- CrMo2Se4Te2 in No. 7: ML-r2SCAN+rVV10 ratio of bulk to shear moduli (K/G) 1.7
- Al7La3Pd2 in No. 166: ML-r²SCAN ratio of bulk to shear moduli (K/G) 1.7
- BiC3Ga6Sn2V12 in No. 8: ML-r²SCAN ratio of bulk to shear moduli (K/G) 1.5
- CuLa2Rh2 in No. 71: ML-r²SCAN ratio of bulk to shear moduli (K/G) 5.2
- Au2YZr2 in No. 139: ML-r²SCAN ratio of bulk to shear moduli (K/G) 3.2
- BaCuMg2Zn in No. 107: ML-r²SCAN ratio of bulk to shear moduli (K/G) 2.6
- C16H15NO3S in No. 2: ML-r2SCAN+rVV10 ratio of bulk to shear moduli (K/G) 2.3
- AgCuFeGdO6 in No. 7: ML-r2SCAN+U ratio of bulk to shear moduli (K/G) 2.5
- CrRh4Au3 in R-3m: ML-r²SCAN ratio of bulk to shear moduli (K/G) 3.2
- AlCuIrSr in No. 8: ML-r2SCAN+rVV10 ratio of bulk to shear moduli (K/G) 2.2
- AgInZrTe3 in Cmcm: ML-r2SCAN+rVV10 ratio of bulk to shear moduli (K/G) 2.0
- Al2CuSc6 in No. 189: ML-r²SCAN ratio of bulk to shear moduli (K/G) 1.7